Machine-learning estimates, not calculations

{"compound": "Sb (01-15) grown on CaMoO4 (112)", "method": "surrogate r²SCAN+rVV10", "remark": "this method failed a lab check: work of separation", "work of separation [J/m²]": 0.33}
{"compound": "GeSe (100) grown on KErTe2 (0001)", "method": "surrogate r²SCAN+rVV10", "work of separation [J/m²]": 0.32}